Estimated by a model fitted to DFT

Compound & Symmetry & System & Functional & Result \\
\hline
hexagonal La2O3 & P-3m1 & As–K defect pair (As_La–K_La) & surrogate HSE06 & association energy (E_F = E_v + E_g/2, positive if bound) 0.79 eV \\
4H-SiC & P6_3mc & Ag–vacancy defect pair (Ag_C–Vac_Si) & surrogate HSE06 & association energy (neutral pair from neutral constituents, positive if bound) 5.28 eV \\
Hf1 O4 Zr1 & Pc & Ta–W defect pair (Ta_Hf–W_Hf), ordered alloy & surrogate HSE06 & association energy (E_F = E_v + E_g/2, positive if bound) 0.02 eV \\
alpha-SnO & - & Ge–K defect pair (Ge_Sn–K_Sn) & ML-estimated HSE06 & association energy (Ge_Sn^{0} + K_Sn^{-} → (Ge_Sn-K_Sn)^{-}, positive if bound) 0.15 eV \\
diamond cubic Si & - & I–Fe defect pair (I_Si–Fe_i) & ML-HSE06 & association energy (I_Si^{0} + Fe_i^{0} → (I_Si-Fe_i)^{0}, positive if bound) 0.64 eV \\
diamond-cubic Ge & Fd-3m & O–Ni defect pair (O_Ge–Ni_i) & ML-predicted HSE06 & association energy (O_Ge^{2+} + Ni_i^{0} → (O_Ge-Ni_i)^{2+}, positive if bound) 0.45 eV \\
wurtzite ZnO & P63mc & In on Zn's site next to interstitial Li & ML-HSE06 & association energy (In_Zn^{+} + Li_i^{+} → (In_Zn-Li_i)^{2+}, positive if bound) -0.49 eV \\
rhombohedral LaAlO3 & - & W–Li defect pair (W_La–Li_i) & ML-estimated HSE06 & association energy (neutral pair from neutral constituents, positive if bound) 1.22 eV \\
β-Si3N4 & P6_3/m & Al–Sn defect pair (Al_Si–Sn_Si) & ML-predicted HSE06 & association energy (p-type limit, E_F = E_v, positive if bound) 0 eV \\
baddeleyite (ZrO2) & - & Sc–W defect pair (Sc_Zr–W_Zr) & ML-HSE06 & association energy (E_F = E_v + E_g/2, positive if bound) 0.55 eV \\
cubic BN & - & Be–W defect pair (Be_B–W_B) & ML-predicted HSE06 & association energy (E_F = E_v + E_g/2, positive if bound) 1.13 eV \\
wurtzite AlN & - & Sc–Li defect pair (Sc_Al–Li_i) & ML-estimated HSE06 & association energy (neutral pair from neutral constituents, positive if bound) 0.4 eV \\
zinc-blende GaAs & F-43m & P on As's site next to Sn on Ga's site & estimated HSE06 & association energy (neutral pair from neutral constituents, positive if bound) 0.01 eV \\
fluorite CaF2 & - & Ca–Zr defect pair (Ca_F–Zr_Ca) & ML-HSE06 & association energy (Ca_F^{-} + Zr_Ca^{+} → (Ca_F-Zr_Ca)^{0}, positive if bound) 2.08 eV \\
zinc-blende CdTe & - & C–Mn defect pair (C_Cd–Mn_Cd) & estimated HSE06 & association energy (C_Cd^{0} + Mn_Cd^{-} → (C_Cd-Mn_Cd)^{-}, positive if bound) 0.25 eV \\
diamond (C) & - & H–Li defect pair (H_i–Li_i) & estimated HSE06 & association energy (neutral pair from neutral constituents, positive if bound) 3.76 eV \\
zinc-blende SiGe & F-43m & O on Ge's site next to interstitial H, an ordered alloy & ML-estimated HSE06 & association energy (p-type limit, E_F = E_v, positive if bound) 1.21 eV \\
wurtzite GaN & P6_3mc & Mn–Re defect pair (Mn_Ga–Re_Ga) & surrogate HSE06 & association energy (Mn_Ga^{+} + Re_Ga^{2+} → (Mn_Ga-Re_Ga)^{3+}, positive if bound) -0.07 eV \\
zinc-blende GaP & F-43m & Sc–vacancy defect pair (Sc_Ga–Vac_Ga) & estimated HSE06 & association energy (p-type limit, E_F = E_v, positive if bound) 0.14 eV \\
bixbyite In2O3 & Ia-3 & Be on In's site next to Be on In's site & ML-predicted HSE06 & association energy (Fermi level at the host's own trapped hole's level, positive if bound) 1.02 eV \\
cubic Y2O3 & - & B–Ge defect pair (B_Y–Ge_Y) & surrogate HSE06 & association energy (B_Y^{+} + Ge_Y^{+} → (B_Y-Ge_Y)^{2+}, positive if bound) 0.74 eV \\
ceria (CeO2) & - & substitutional Sr on the Ce site neighboring an interstitial vanadium atom & surrogate HSE06 & association energy (Sr_Ce^{2-} + vanadium_i^{2+} → (Sr_Ce-vanadium_i)^{0}, positive if bound) 1.07 eV \\
alpha-Al2O3 & R-3c & Nb on Al's site next to Sb on Al's site & ML-estimated HSE06 & association energy (Nb_Al^{2-} + Sb_Al^{2-} → (Nb_Al-Sb_Al)^{4-}, positive if bound) 0.52 eV \\
zinc-blende ZnS & F-43m & Cl on S's site next to P on S's site & surrogate HSE06 & association energy (neutral pair from neutral constituents, positive if bound) 3.13 eV \\